Surrogate-model predictions

CuAu-I ordered InGaAs2, Mo_Ga-Mo_Ga complex, an ordered alloy by surrogate HSE06 → binding energy in the neutral charge state 0.24 eV
α-quartz SiO2, vacancy of O next to interstitial Cu by ML-HSE06 → binding energy at E_F = the conduction band's bottom 0.86 eV
wurtzite GaN (P63mc), Lu_Ga-F_i pair by ML-estimated HSE06 → stabilization energy of the pair in Lu_Ga(0) + F_i(0) → Lu_Ga–F_i(0) 0.68 eV
InGaZnO4 (P2/m), Mg on Ga's site next to Zr on In's site, an ordered alloy by ML-estimated HSE06 → energy gain upon Mg_Ga(0) + Zr_In(+1) → Mg_Ga–Zr_In(+1) 0.13 eV
polar orthorhombic HfO2, C on Hf's site next to Lu on Hf's site by surrogate HSE06 → binding energy (positive if they attract) (C_Hf(-5) + Lu_Hf(-1) → C_Hf–Lu_Hf(-6)) -0.3 eV
cubic In2O3, S_O-Co_i complex by surrogate HSE06 → binding energy (positive if they attract) (S_O(+2) + Co_i(+3) → S_O–Co_i(+5)) -1.33 eV
tetragonal SrTiO3, nearest-neighbour configuration of the K interstitial and B substituting for Ti by surrogate HSE06 → equilibrium binding energy at the conduction band's bottom 0.49 eV
beta-Si3N4 (P63/m), O_N-Fe_i complex by ML-estimated HSE06 → binding energy (positive if they attract) (O_N(-1) + Fe_i(-1) → O_N–Fe_i(-2)) 1.94 eV
hexagonal La2O3, zirconium at a lanthanum site paired with a Mn_i interstitial by ML-estimated HSE06 → defect-pair binding energy for Zr_La(+1) + Mn_i(+2) → Zr_La–Mn_i(+3) 0.37 eV
alpha-Al2O3, substitutional titanium on the aluminum sublattice beside a Nb_Al substitution by ML-estimated HSE06 → energy released by the reaction Nb_Al(-1) + Ti_Al(-1) → Nb_Al–Ti_Al(-2) 0.46 eV
wurtzite AlN, complex of a K atom occupying an Al site and a vacant N site by ML-estimated HSE06 → binding energy (positive if they attract) (between neutral defects) 6.32 eV
zinc-blende InP, Se_P substitution next to a Li_i interstitial by ML-predicted HSE06 → Fermi-level-dependent binding energy at the conduction band's bottom -0.4 eV
α-SnO (P4/nmm), single In atom replacing Sn immediately neighbouring Cl substituting for O by estimated HSE06 → neutral binding energy 0.97 eV
zircon-type HfSiO4, nearest-neighbor pair of a F_i interstitial and Sn at a Hf site by ML-estimated HSE06 → energy gain upon Sn_Hf(0) + F_i(+1) → Sn_Hf–F_i(+1) 0.1 eV
4H-SiC, single Pt atom replacing C as a nearest neighbour of substitutional K on the C site by ML-estimated HSE06 → binding energy (positive if they attract) (K_C(-2) + Pt_C(0) → K_C–Pt_C(-2)) 1.52 eV
zinc-blende ZnS, nearest-neighbor pair of substitutional Sr on the Zn sublattice and Na on the Zn site by ML-HSE06 → binding energy (positive if they attract) (between neutral defects) 0.17 eV